1. C4H12O10Sr (space group P-1): ML-r2SCAN+rVV10 electron effective mass 7.4 m_e